Machine-learning estimates, not calculations

Within ML-predicted HSE06, Cd on Al's site next to Ti on Al's site in sapphire (Al2O3) (remark: shallow levels aren't counted) is found to have a CBM-referenced depth of ε(+1/0) of 7.54 eV.